Surrogate-model predictions

Q: What does ML-predicted HSE give for Re at the Si position paired with Sb at the Si position (Re(Si)–Sb(Si)) in 4H-SiC (remark: shallow levels aren't counted)?
A: The (1+/0) charge transition level above the VBM is 2.25 eV.

Q: What does ML-predicted HSE give for Ag on a lattice site paired with Cu at an interstitial site (Ag(Si)–Cuᵢ) in diamond cubic Si (remark: shallow levels aren't counted)?
A: The (1+/0) charge transition level above the VBM is 0.41 eV.

Task: estimate the ML-estimated HSE result for As at the Ge position paired with B at the Ge position (As(Ge)–B(Ge)) in rutile GeO₂ (P4₂/mnm) (remark: shallow levels aren't counted).
Answer: (1+/0) charge transition level above the VBM 0.27 eV

Task: estimate the estimated HSE result for F at the O position paired with Sn at the Al position (F(O)–Sn(Al)) in corundum (Al₂O₃) (remark: shallow levels aren't counted).
Answer: (2+/0) charge transition level above the VBM 4.84 eV

Q: What does estimated HSE give for W at the Al position paired with Fe at an interstitial site (W(Al)–Feᵢ) in wurtzite AlN (remark: shallow levels aren't counted)?
A: The (1+/0) charge transition level above the VBM is 3.76 eV.

Task: estimate the surrogate HSE result for H at an interstitial site paired with vanadium at an interstitial site in monoclinic Ga₂O₃ (remark: shallow levels aren't counted).
Answer: (3+/2+) charge transition level above the VBM 2.73 eV

Q: What does ML-predicted HSE give for a missing In atom paired with K at an interstitial site (V(In)–Kᵢ) in bixbyite In₂O₃ (Ia-3) (remark: shallow levels aren't counted)?
A: The (1+/2-) charge transition level above the VBM is 1.63 eV.

Task: estimate the surrogate HSE result for B on Ga's site next to interstitial Ni in zinc-blende GaAs (F-43m) (remark: shallow levels aren't counted).
Answer: (1+/0) charge transition level above the VBM 0.2 eV

Task: estimate the ML-predicted HSE result for N at the S position paired with N at the S position (N(S)–N(S)) in zinc blende ZnS (remark: shallow levels aren't counted).
Answer: (1+/0) charge transition level above the VBM 0.28 eV

Q: What does ML-predicted HSE give for P at the Hf position paired with W at the Hf position (P(Hf)–W(Hf)) in baddeleyite-type HfO₂ (remark: shallow levels aren't counted)?
A: The (3-/4-) charge transition level above the VBM is 5.45 eV.

Task: estimate the estimated HSE result for C at the O position paired with Re at the Zr position (C(O)–Re(Zr)) in monoclinic HfZrO₄ (Pc) (ordered alloy phase) (remark: shallow levels aren't counted).
Answer: (7+/5+) charge transition level above the VBM 2.23 eV

Task: estimate the ML-predicted HSE result for Sc at the Ga position paired with C at an interstitial site (Sc(Ga)–Cᵢ) in wurtzite GaN (P6₃mc) (remark: shallow levels aren't counted).
Answer: (2+/1+) charge transition level above the VBM 1.13 eV